Within ML-r²SCAN, NaEuH3 (space group Pm-3m) is found to have a log-log slope of magnetic moment versus volume of 0.0. Within ML-r²SCAN+U+rVV10, FeSBr7 (space group P1) is found to have a log-log slope of magnetic moment versus volume of 0.0.